ML-r2SCAN with HSE06 band edges predicts that a silver antisite on the indium site (AgIn) in Ag2InGaS4 (space group I-4, no. 82) (in the growth that favours it most) (remark: further charges may be stable) has a formation energy at the VBM for charge state -1 of 1.86 eV.

ML-r2SCAN+rVV10 with HSE06 band edges gives a potassium-on-barium substitution (KBa) in Ba4Ra2ZnCd2Se9 (space group P-42m, no. 111) (in the growth that favours it most) (remark: further charges may be stable) a formation energy at the VBM for charge state -1 of 1.06 eV.

ML-r2SCAN+rVV10 with HSE06 band edges gives a germanium vacancy defect (VGe) in ZnGeAs2 (space group I-42d, no. 122) (in the growth that favours it most) (remark: further charges may be stable) a formation energy at the VBM for charge state -1 of 2.78 eV.

ML-r2SCAN with HSE06 band edges gives an interstitial hydrogen atom (H_{i}) in GaP (space group F-43m, no. 216) (in the growth that favours it most) (remark: further charges may be stable) a formation energy at the VBM for charge state -1 of 3.72 eV.

ML-r2SCAN with HSE06 band edges predicts that a nitrogen-on-tellurium substitution (NTe) in RuSbTe (space group P21/c, no. 14) (in the growth that favours it most) (remark: further charges may be stable) has a formation energy at the VBM for charge state -1 of 4.85 eV.

ML-r2SCAN with HSE06 band edges gives a niobium-on-zinc substitution (NbZn) in ZnBeS2 (space group I-42d, no. 122) (in the growth that favours it most) (remark: further charges may be stable) a formation energy at the VBM for charge state -1 of 5.89 eV.

ML-r2SCAN+rVV10 with HSE06 band edges predicts that As on Ge's site in MgGeAs2 (space group I-42d) (in the growth that favours it most) (remark: further charges may be stable) has a formation energy at the VBM for charge state -1 of 2.62 eV.

ML-r2SCAN with HSE06 band edges gives an aluminum-on-germanium substitution (AlGe) in olivine-type Mg2GeS4 (in the growth that favours it most) (remark: further charges may be stable) a formation energy at the VBM for charge state -1 of 1.90 eV.

ML-r2SCAN with HSE06 band edges predicts that an arsenic-on-silicon substitution (AsSi) in MgCdSi2P4 (space group I-4, no. 82) (in the growth that favours it most) (remark: further charges may be stable) has a formation energy at the VBM for charge state -1 of 3.71 eV.

ML-r2SCAN with HSE06 band edges gives a nitrogen-on-sulfur substitution (NS) in Sc4TeS5 (space group C2/m, no. 12) (in the growth that favours it most) (remark: further charges may be stable) a formation energy at the VBM for charge state -1 of 1.78 eV.

ML-r2SCAN with HSE06 band edges gives an interstitial hydrogen atom (H_{i}) in BaNiO3 (space group P63/mmc, no. 194) (in the growth that favours it most) (remark: further charges may be stable) a formation energy at the VBM for charge state -1 of 3.94 eV.

ML-r2SCAN with HSE06 band edges gives S on Se's site in Ta2Pd3Se8 (space group Pbam) (in the growth that favours it most) (remark: further charges may be stable) a formation energy at the VBM for charge state -1 of 1.85 eV.

ML-r2SCAN with HSE06 band edges gives a chlorine-on-oxygen substitution (ClO) in SrSiO3 (space group C2/c, no. 15) (in the growth that favours it most) (remark: further charges may be stable) a formation energy at the VBM for charge state -1 of 7.42 eV.

ML-r2SCAN+rVV10 with HSE06 band edges predicts that C on P's site in MgSnAsP (space group I212121) (in the growth that favours it most) (remark: further charges may be stable) has a formation energy at the VBM for charge state -1 of 3.56 eV.

ML-r2SCAN with HSE06 band edges gives interstitial H in BaSO4 (space group Pnma) (in the growth that favours it most) (remark: further charges may be stable) a formation energy at the VBM for charge state -1 of 6.27 eV.

ML-r2SCAN+rVV10 with HSE06 band edges predicts that an interstitial hydrogen atom (H_{i}) in Sc3AlTe6 (space group Cmc21, no. 36) (in the growth that favours it most) (remark: further charges may be stable) has a formation energy at the VBM for charge state -1 of 2.16 eV.

ML-r2SCAN+rVV10 with HSE06 band edges gives a magnesium-on-scandium substitution (MgSc) in BiScS3 (space group P21/m, no. 11) (in the growth that favours it most) (remark: further charges may be stable) a formation energy at the VBM for charge state -1 of 1.07 eV.

ML-r2SCAN+rVV10 with HSE06 band edges gives a nitrogen-on-sulfur substitution (NS) in KTbS2 (space group R-3m, no. 166) (in the growth that favours it most) (remark: further charges may be stable) a formation energy at the VBM for charge state -1 of 3.04 eV.

ML-r2SCAN with HSE06 band edges predicts that a gallium-on-germanium substitution (GaGe) in Na4GeO4 (space group P-1, no. 2) (in the growth that favours it most) (remark: further charges may be stable) has a formation energy at the VBM for charge state -1 of 2.59 eV.

ML-r2SCAN with HSE06 band edges predicts that Cu on C's site in C (space group Fd-3m) (in the growth that favours it most) (remark: further charges may be stable) has a formation energy at the VBM for charge state -1 of 8.65 eV.

ML-r2SCAN+rVV10 with HSE06 band edges gives a scandium-on-indium substitution (ScIn) in In3BiN4 (space group P-43m, no. 215) (in the growth that favours it most) (remark: further charges may be stable) a formation energy at the VBM for charge state -1 of 2.52 eV.

ML-r2SCAN with HSE06 band edges gives a cadmium vacancy defect (VCd) in Ag2CdSnSe2S2 (space group C2, no. 5) (in the growth that favours it most) (remark: further charges may be stable) a formation energy at the VBM for charge state -1 of 2.04 eV.

ML-r2SCAN with HSE06 band edges gives O on S's site in Cu2AlBS4 (space group I-4) (in the growth that favours it most) (remark: further charges may be stable) a formation energy at the VBM for charge state -1 of 4.59 eV.

ML-r2SCAN with HSE06 band edges predicts that F on Se's site in Ag2PSe3 (space group P212121) (in the growth that favours it most) (remark: further charges may be stable) has a formation energy at the VBM for charge state -1 of 2.03 eV.